These calculated values have been blurred a little, so none is exact.

Entry for interstitial tantalum (Ta_i) diffusion in TiSrO3 (#140, tetragonal, q=+5): approximate DFT (r2SCAN) migration barrier (in all three dimensions) = about 3.30 eV.
In approximate DFT (r2SCAN), the migration barrier (within the (0 0 1) plane) associated with interstitial tungsten (W_i) diffusion in YOF (#166, rhombohedral, q=+6) (remark: r2SCAN's barrier changed by -1.82 eV from the smaller supercell to the larger, so it may not be converged in the cell's size; In r2SCAN another form that isn't compact lies up to 0.2 eV below the one that the barrier counts from; In r2SCAN the search met a form with two or more host atoms on other elements' sites, 4.0 eV under the path's top; The r2SCAN search in 96 sites also met a path whose top is at only about 1.3 eV; The lowest form's or the saddle's largest moves, in the smaller cell and then in HSE06, add up to over 0.8 Å, so HSE06's value is less sure) is about 0.9 eV.
The value we adopt for the approximate DFT (r2SCAN) migration barrier (along [0 0 1]) of interstitial copper (Cu_i) diffusion in GeO2 (#152, α-quartz, q=+1) is 0.04 eV.
The approximate DFT (r2SCAN) prediction for the migration barrier (along [0 0 1]) of interstitial gold (Au_i) diffusion in HfSiO4 (#141, zircon-type, q=-1) is about 0.30 eV.
The migration barrier (along [1 0 -1]) that approximate DFT (r2SCAN) assigns to diffusion of titanium-site zinc via titanium vacancies in TiSi2 (#70, C54) is about 3.91 eV.
Result for Be migration by the interstitial mechanism in Si3N4 (P63/m, β-phase, charge +2), approximate DFT (r2SCAN) level, migration barrier (along [0 0 1]): 0.38 eV.
Density functional theory with approximate hybrid DFT (HSE06) puts the migration barrier (in all three dimensions) for Sc migration by the vacancy mechanism in GaAs (F-43m, zinc-blende, on Ga's site, paired with a vacancy of Ga, charge -3) at 2.0 eV.
Within the approximate DFT (r2SCAN) approximation, the migration barrier (in all three dimensions) for Co migration by the interstitial mechanism in BN (F-43m, zinc-blende, charge 0, unpaired electrons: 1) takes the value about 0.5 eV.
Next is O migration by the interstitial mechanism in CaF2 (Fm-3m, fluorite-type, charge 0), where approximate hybrid DFT (HSE06) puts the migration barrier (in all three dimensions) at 0.7 eV.
We consider diffusion of aluminum-site gallium via aluminum vacancies in AlN (q=-3), for which the approximate DFT (r2SCAN) migration barrier (within the (0 0 1) plane) is about 1.95 eV.
Note that the approximate hybrid DFT (HSE06) migration barrier (along [0 1 0]) for interstitial vanadium diffusion in Al2O3 (#12, θ-phase, q=+3, unpaired electrons: 2) is 1.03 eV.
The migration barrier (in all three dimensions) for interstitial argon (Ar_i) diffusion in BAs (#216, zinc-blende, q=0), according to approximate DFT (r2SCAN), is 1.70 eV.
With exchange and correlation described by approximate DFT (r2SCAN), the migration barrier (in all three dimensions) for interstitial antimony (Sb_i) diffusion in ZnSe (q=+1) is 0.47 eV.
The approximate hybrid DFT (HSE06) functional places the migration barrier (along [0 1 0]) for interstitial palladium (Pd_i) diffusion in Ga2O3 (#12, β-phase, q=+2) at about 1.48 eV.
In the case of interstitial aluminum (Al_i) diffusion in GaSb (q=+1), the migration barrier (in all three dimensions) from approximate DFT (r2SCAN) is 2.2 eV.
Density functional theory with approximate hybrid DFT (HSE06) puts the migration barrier (in all three dimensions) for Br migration by the interstitial mechanism in In2O3 (Ia-3, bixbyite, charge -1) (remark: In r2SCAN a form with the displaced host atom further from the guest, or the host further rearranged, lies up to 0.3 eV below the lowest compact form) at about 1.67 eV.
